Task: estimate the ML-DFT-HSE06 result for a Tc vacancy defect (VTc) in FeHfSbTc (space group F-43m) (remark: further charges may be stable).
Answer: (0/1+) CTL above the VBM 0.40 eV

Q: What does ML-DFT-HSE06 give for Br substituting for S (BrS) in CrLuMgS4 (space group Imma) (remark: further charges may be stable)?
A: The (0/1+) CTL above the VBM is 2.29 eV.

Task: estimate the ML-r²SCAN+rVV10 with HSE06 band edges result for Pt substituting for Te (PtTe) in Ag2MgSnTe4 (space group I-4) (remark: further charges may be stable).
Answer: (0/1+) CTL above the VBM 0.15 eV

Q: What does ML-r²SCAN with HSE06 band edges give for an In-on-Zn antisite defect (InZn) in AgInSe4Zn2 (space group I-42m) (remark: further charges may be stable)?
A: The (0/1+) CTL above the VBM is 1.50 eV.

Q: What does ML-r²SCAN+rVV10 with HSE06 band edges give for a S-on-Sb antisite defect (SSb) in Pb2S5Sb2 (space group Pnma) (remark: further charges may be stable)?
A: The (0/1+) CTL above the VBM is 0.59 eV.

Q: What does ML-r²SCAN with HSE06 band edges give for vanadium substituting for Ir in Ir2O6Si (space group P2_1/c) (remark: further charges may be stable)?
A: The (0/1+) CTL above the VBM is 0.68 eV.

Q: What does ML-r²SCAN with HSE06 band edges give for Bi on Ir's site in BiRhIr2S6 (space group P21/m) (remark: further charges may be stable)?
A: The (0/1+) CTL above the VBM is 0.50 eV.

Task: estimate the ML-r²SCAN with HSE06 band edges result for C vacancy in Hf7Ge(CN2)16 (space group C2) (remark: further charges may be stable).
Answer: (0/1+) CTL above the VBM 1.68 eV

Task: estimate the ML-r²SCAN with HSE06 band edges result for Cl substituting for O (ClO) in Nb14O42SnTa2 (space group Pna2_1) (remark: further charges may be stable).
Answer: (0/1+) CTL above the VBM 3.54 eV

Q: What does ML-DFT-HSE06 give for Al substituting for K (AlK) in KS3Ta (space group Pnma) (remark: further charges may be stable)?
A: The (0/1+) CTL above the VBM is 1.55 eV.

Q: What does ML-DFT-HSE06 give for a Pb-on-Nb antisite defect (PbNb) in Ba6Nb4O18Pb (space group R-3m) (remark: further charges may be stable)?
A: The (0/1+) CTL above the VBM is 0.71 eV.

Q: What does ML-DFT-HSE06 give for Sc on Na's site in NaScSe2 (space group I-42d) (remark: further charges may be stable)?
A: The (0/1+) CTL above the VBM is 2.87 eV.